Surrogate-model predictions

SiC (F-43m), migration of interstitial zirconium, 3C, charge 0; surrogate r2SCAN; migration barrier: 1.74 eV